{"formula": "La6CoNiAu2", "sg": "R-3", "xc": "ML-r2SCAN", "plasmonic quality −ε1/ε2 at 633 nm": 0.35}
{"formula": "Ni4Cu3Pt2", "sg": "P-3m1", "xc": "ML-r2SCAN", "plasmonic quality −ε1/ε2 at 633 nm": 0.69}
{"formula": "La5Al4Fe2", "sg": "Amm2", "xc": "ML-r2SCAN", "plasmonic quality −ε1/ε2 at 633 nm": 0.13}
{"formula": "Ga3Cu4Ge3Ru2", "sg": "P-3m1", "xc": "ML-r2SCAN", "plasmonic quality −ε1/ε2 at 633 nm": 0.11}
{"formula": "ZrCo₃N₂", "sg": "P6/mmm, No. 191", "xc": "ML-r2SCAN", "plasmonic quality −ε1/ε2 at 633 nm": 0.03}
{"formula": "Mg₁₄NbAlZn₂Ni₄", "sg": "P4/mmm, No. 123", "xc": "ML-r2SCAN", "plasmonic quality −ε1/ε2 at 633 nm": 0.43}
{"formula": "Ca₈Y₈In₃Ga₄Cu₆", "sg": "Cmmm, No. 65", "xc": "ML-r2SCAN", "plasmonic quality −ε1/ε2 at 633 nm": 0.27}
{"formula": "CrPdN₂", "sg": "P4/mmm, No. 123", "xc": "ML-r2SCAN", "plasmonic quality −ε1/ε2 at 633 nm": 0.12}
{"formula": "Ca₂In₉Sn", "sg": "P4/mmm, No. 123", "xc": "ML-r2SCAN", "plasmonic quality −ε1/ε2 at 633 nm": 1.94}
{"formula": "BaPt₂Au₂", "sg": "P6̄m2, No. 187", "xc": "ML-r²SCAN+rVV10", "plasmonic quality −ε1/ε2 at 633 nm": 0.07}
{"formula": "Ba2In2V5", "sg": "P4/mmm", "xc": "ML-r2SCAN", "plasmonic quality −ε1/ε2 at 633 nm": 0.02}
{"formula": "Ir₁₂LiIn₃", "sg": "P4/mmm, No. 123", "xc": "ML-r2SCAN", "plasmonic quality −ε1/ε2 at 633 nm": 0.44}
{"formula": "WNi₆Ir", "sg": "Amm2, No. 38", "xc": "ML-r2SCAN", "plasmonic quality −ε1/ε2 at 633 nm": 0.17}
{"formula": "Ni₂Nb₂Al₃", "sg": "P6/mmm, No. 191", "xc": "ML-r2SCAN", "plasmonic quality −ε1/ε2 at 633 nm": 0.05}
{"formula": "Y₄Fe₃CuGe₈", "sg": "Cmcm, No. 63", "xc": "ML-r²SCAN+rVV10", "plasmonic quality −ε1/ε2 at 633 nm": 0.00}
{"formula": "LuScSn₂Cl₃", "sg": "Cmcm, No. 63", "xc": "ML-r2SCAN", "plasmonic quality −ε1/ε2 at 633 nm": 0.16}